Neural-network predictions for materials that may not exist (not calculations)

Calculations on Co alloyed with V (T = 650 K) with ML-r2SCAN meta-GGA yield a grain boundary segregation free energy of -0.18 eV.
Calculations on Ta alloyed with Mg (T = 400 K) with ML-r2SCAN meta-GGA yield a grain boundary segregation free energy of -0.64 eV.
Calculations on Au alloyed with Zr (T = 650 K) with ML-r2SCAN meta-GGA yield a grain boundary segregation free energy of -0.19 eV.
With ML-r2SCAN meta-GGA, we obtain for Ti alloyed with Mo (T = 800 K) a grain boundary segregation free energy of -0.41 eV.
With ML-r2SCAN meta-GGA, we obtain for W in Pt at 850 K a grain boundary segregation free energy of -0.02 eV.
Calculations on Tc in Cu at 400 K with ML-r2SCAN meta-GGA yield a grain boundary segregation free energy of -0.31 eV.
Calculations on Cu alloyed with Ca (T = 800 K) with ML-r2SCAN meta-GGA yield a grain boundary segregation free energy of -1.33 eV.
Calculations on Ti alloyed with Y (T = 900 K) with ML-r2SCAN meta-GGA yield a grain boundary segregation free energy of -0.25 eV.